| crystal | theory | remark | CBO (SrHfO3 − SrSn0.25Ti0.75O3) [eV] |
|---|---|---|---|
| SrSn0.25Ti0.75O3/SrHfO3 heterojunction, strained to LaInO3 (001) | an ML model of a dielectric-dependent hybrid+SOC | this method failed a lab check | 2.28 |